Within ML-HSE06 hybrid DFT, a (0001)-oriented NiGeF6 surface in R-3 (from the bulk band edges) is found to have an ionisation energy of 11.37 eV.

a (111)-oriented strontium hafnium oxide surface in Pm-3m (from the bulk band edges) was studied in ML-HSE06 hybrid DFT, where its ionisation energy equals 5.47 eV.

Within ML-HSE06 hybrid DFT, the (10-1) surface of Sc2HfGe4Se9 in P-1 (from the bulk band edges) is found to have an ionisation energy of 5.19 eV.

The (131) surface of KCr5S8 in C2/m (from the bulk band edges) was studied in ML-HSE06 hybrid DFT, where its ionisation energy equals 5.83 eV.